Estimated by a model fitted to DFT

- cubic Y2O3 [Ia-3], Cl on O's site next to Zn on Y's site: surrogate HSE06 hybrid DFT (remark: shallow levels aren't counted) transition level above valence band (+2/+1) 0.76 eV
- ceria (CeO$_{2}$) [Fm$\bar{3}$m, no. 225], substitutional lanthanum impurity at the cerium site next to a substitutional lanthanum impurity at the cerium site: surrogate HSE06 hybrid DFT binding energy (positive if they attract) (between neutral defects) 0.83 eV